Surrogate-model predictions

cubic TiIr3(100)/cubic SnF3(100) was studied in estimated r2SCAN+rVV10 (remark: this method failed a lab check: work of separation), where its work of separation equals 1.59 J/m2.
Within estimated r2SCAN+rVV10, cubic LaPd3(110)/hexagonal Sr(0001) is found to have a work of separation of 2.31 J/m2.
L12 Ni3Si(110)/L21 Co2FeAl(110) was studied in estimated r2SCAN+rVV10, where its work of separation equals 4.3 J/m2.
tetragonal FeNi(001)/β-Ta2N(11-2-1) was studied in estimated r2SCAN+rVV10, where its work of separation equals 4.26 J/m2.
β′-TaRu(110)/orthorhombic AuSn4(001) was studied in estimated r2SCAN+rVV10, where its work of separation equals 2.61 J/m2.
Within estimated r2SCAN+rVV10, YAlO3(001) (orthorhombic perovskite type) with a Ce(111) overlayer (remark: this method failed a lab check: a work of adhesion's change between two substrates) is found to have a work of separation of 1.88 J/m2.
wurtzite-derived Mg2PN3(100)/monoclinic HfO2(11-1) was studied in estimated r2SCAN+rVV10, where its work of separation equals 1.2 J/m2.
cubic Ir(110)/rhombohedral Sr2NI(10-11) was studied in estimated r2SCAN+rVV10 (remark: this method failed a lab check: work of separation), where its work of separation equals 1.55 J/m2.
Within estimated r2SCAN+rVV10, Pm-3m ZrRh3(100) on I4/mmm In(110) is found to have a work of separation of 3.51 J/m2.
CuZn(110) on W-ended WC(0001) (tungsten carbide structure) was studied in estimated r2SCAN+rVV10 (remark: this method has passed no lab check, and failed one on pairs that react), where its work of separation equals 3.91 J/m2.
Within estimated r2SCAN+rVV10, W-ended WC(0001) (tungsten carbide type) with a Co(0001) overlayer (remark: this method has passed no lab check, and failed one on pairs that react) is found to have a work of separation of 5.42 J/m2.
rock-salt PaAs(100)/cubic SrHg(111) was studied in estimated r2SCAN+rVV10, where its work of separation equals 1.15 J/m2.
Within estimated r2SCAN+rVV10, Pm-3m MgAu(100) on P63/mmc Nb4AlC3(0001) is found to have a work of separation of 3.17 J/m2.
cubic TiIr3(111)/InSe(0001) [P-6m2] was studied in estimated r2SCAN+rVV10 (remark: this method failed a lab check: work of separation), where its work of separation equals 1.24 J/m2.
Im-3m Cs(110) on Pnnm PtGe2(101) was studied in estimated r2SCAN+rVV10, where its work of separation equals 1 J/m2.
Within estimated r2SCAN+rVV10, cubic LaRh2(111)/orthorhombic Cu3Sn(100) is found to have a work of separation of 2.61 J/m2.